Estimates from a network trained on simulations for possibly hypothetical materials.

- ZnAg3Li3Cl8 in R-3m: ML-r²SCAN mh* 2.1 m₀
- Ca3MgHf3ZrO12 in R3: ML-r²SCAN mh* 5 m₀
- V2LaRbO7 in P4/mmm: ML-r²SCAN mh* 3.2 m₀
- RbB21H18 in C2: ML-r²SCAN mh* 17 m₀